Neural-network predictions for possibly hypothetical materials:

Task: estimate the ML-r2SCAN meta-GGA result for tetragonal AlLa₂ in I4/mmm.
Answer: imaginary part of the interband dielectric function at 2 eV 24.6

Q: What does ML-r2SCAN meta-GGA give for trigonal Ga₂In₂Au₄Ca₃ in P3m1?
A: The imaginary part of the interband dielectric function at 2 eV is 18.3.

Task: estimate the ML-r2SCAN meta-GGA result for Nd6Ni14Ge3H in Amm2.
Answer: imaginary part of the interband dielectric function at 2 eV 21.1

Task: estimate the ML-r2SCAN meta-GGA result for tetragonal Al₉ZnNi₂ in P4/mmm.
Answer: imaginary part of the interband dielectric function at 2 eV 33.5

Q: What does ML-r2SCAN meta-GGA give for tetragonal Os₂Fe₃Mg in P4/mmm?
A: The imaginary part of the interband dielectric function at 2 eV is 31.9.

Task: estimate the ML-r2SCAN meta-GGA result for orthorhombic Pt₅CaAs₂ in Immm.
Answer: imaginary part of the interband dielectric function at 2 eV 16.7

Task: estimate the ML-r2SCAN meta-GGA result for Sc2HfIr in Cmcm.
Answer: imaginary part of the interband dielectric function at 2 eV 18.5

Q: What does ML-r2SCAN meta-GGA give for tetragonal Au₂TiHf₃ in P4mm?
A: The imaginary part of the interband dielectric function at 2 eV is 23.0.

Q: What does ML-r2SCAN meta-GGA give for monoclinic Au₂RhZr₂ in C2/m?
A: The imaginary part of the interband dielectric function at 2 eV is 18.1.

Q: What does ML-r²SCAN+rVV10 give for orthorhombic Ba₄Mn₃Sb₈Ir in Ima2?
A: The imaginary part of the interband dielectric function at 2 eV is 11.3.

Task: estimate the ML-r2SCAN meta-GGA result for orthorhombic Ti₃CO₂ in Fddd.
Answer: imaginary part of the interband dielectric function at 2 eV 12.0

Q: What does ML-r2SCAN meta-GGA give for trigonal Zr₂SmTaSb₂ in P3m1?
A: The imaginary part of the interband dielectric function at 2 eV is 17.5.